Surrogate-model predictions for possibly hypothetical materials.

At the ML-r2SCAN level, Nd4Pt4Ge3 (neodymium platinum germanide) (space group C2/c) (remark: 4f levels left out) shows a predicted energy band gap of 0.00 eV.
At the ML-r2SCAN with HSE06 band edges level, the point defect Co_Ge in Cu2SrGeS4 (space group P3221) (at the allowed chemical potentials that minimize its formation energy) (remark: further charges may be stable) shows a formation energy ΔE_f with the Fermi level at the center of the bandgap of 0.58 eV.